ML estimates for possibly hypothetical materials (not simulated directly)

ML-r2SCAN on a learned potential's paths run on Ca3MoO5 (C2/m), O migration by the vacancy mechanism, charge: -2, path: the easiest finished: migration energy = 1.0 eV
ML-r2SCAN+rVV10 run on Gd2Ti2O7(100) on bcc W(100), coincidence cell 2 (remark: this method failed a lab check) finished: work of separation (WoS) = 2.3 J/m2